Na2BaF4 (#63) | ML-r²SCAN+rVV10 | predicted band gap: 6.9 eV